Properties predicted by machine learning for materials that may not exist (not simulated directly):

ML-r²SCAN+rVV10 run on Y₆SbTe₅ (C2/m, #12) finished: wavelength at the reflectance minimum = 585 nm
ML-r2SCAN meta-GGA run on Sc4MgRu3 (P4/mmm) finished: wavelength at the reflectance minimum = 448 nm
ML-r2SCAN meta-GGA run on Ga₄Zn₃AlSr₂ (P4/mmm, #123) finished: wavelength at the reflectance minimum = 543 nm
ML-r2SCAN meta-GGA run on Sr₂₃Y₆As (Fm-3m, #225) finished: wavelength at the reflectance minimum = 506 nm
ML-r2SCAN meta-GGA run on Zn₅Ag₂Cu (I4/mmm, #139) finished: wavelength at the reflectance minimum = 540 nm
ML-r2SCAN meta-GGA run on GaInRh₂Ba (P4/nmm, #129) finished: wavelength at the reflectance minimum = 574 nm
ML-r2SCAN meta-GGA run on Ga₂La₂Ge (Cmcm, #63) finished: wavelength at the reflectance minimum = 561 nm
ML-r2SCAN meta-GGA run on IrNi₂Y (R-3m, #166) finished: wavelength at the reflectance minimum = 503 nm
ML-r2SCAN meta-GGA run on Pd₄Ni₃V₂ (P2₁/m, #11) finished: wavelength at the reflectance minimum = 568 nm
ML-r²SCAN+rVV10 run on Sr2CuAu3Sb4 (P-4m2) finished: wavelength at the reflectance minimum = 664 nm
ML-r2SCAN meta-GGA run on Ti3In8SiRh21Au2 (C2/m) finished: wavelength at the reflectance minimum = 539 nm
ML-r2SCAN meta-GGA run on Lu2Nb6AlCu2Au (Cm) finished: wavelength at the reflectance minimum = 502 nm
ML-r2SCAN meta-GGA run on SnPtY (Pnma, #62) finished: wavelength at the reflectance minimum = 488 nm
ML-r2SCAN meta-GGA run on Al₃Ca₇N₂ (Cmmm, #65) finished: wavelength at the reflectance minimum = 587 nm
ML-r2SCAN meta-GGA run on Zr₂Te₃ (C2/m, #12) finished: wavelength at the reflectance minimum = 516 nm
ML-r2SCAN meta-GGA run on Ni2ZnGe (Fm-3m) finished: wavelength at the reflectance minimum = 617 nm
ML-r2SCAN meta-GGA run on Pd₂Ir₃Cu₁₁Ga₃Sc₅ (Imm2, #44) finished: wavelength at the reflectance minimum = 520 nm
ML-r2SCAN meta-GGA run on GaAuBa₄ (C2/m, #12) finished: wavelength at the reflectance minimum = 451 nm
ML-r2SCAN meta-GGA run on CaRu2GeN (Cmcm) finished: wavelength at the reflectance minimum = 542 nm
ML-r2SCAN meta-GGA run on W₃Sn₄Al₁₂Ca₃ (P-3m1, #164) finished: wavelength at the reflectance minimum = 549 nm
ML-r2SCAN meta-GGA run on Cu₂₇Mn₄W (R3m, #160) finished: wavelength at the reflectance minimum = 548 nm
ML-r2SCAN meta-GGA run on Ga₈Co₄SrSi (P4mm, #99) finished: wavelength at the reflectance minimum = 488 nm
ML-r2SCAN meta-GGA run on Al₂CoHf₃C (Fd-3m, #227) finished: wavelength at the reflectance minimum = 453 nm
ML-r2SCAN meta-GGA run on Ga₂PtSm (Cmmm, #65) finished: wavelength at the reflectance minimum = 417 nm